Machine-learning estimates, not calculations

Ta (110)/MoO₂ (010) interface by ML-r2SCAN+rVV10 (remark: this method has passed no lab check, and failed one on pairs that react) => ideal work of separation (W_sep) 3.86 J/m^2